formula  symmetry  system  method  remark  result
Rb3Cd2F7  I4/mmm  Al_Cd center, in the growth that favours it most  ML-r²SCAN with HSE06 band edges  further charges may be stable  formation energy with Fermi level in mid gap -0.60 eV
bismuth silicon oxide  I23  Pb_Bi center  an ML model of the study of a defect (r²SCAN, against HSE06's band edges)  further charges may be stable  defect's formation energy in mid-gap, under the growth that favours it 0.24 eV
Ba2BiAlSe5  Cmc2_1  V_Bi center, in the growth that favours it most  ML-r²SCAN+rVV10 with HSE06 band edges  further charges may be stable  formation energy with Fermi level in mid gap 1.13 eV
Cu2ZnSiTe3S  Cm  Co_Si center  an ML model of the study of a defect (r²SCAN, against HSE06's band edges)  further charges may be stable  defect's formation energy in mid-gap, under the growth that favours it 1.17 eV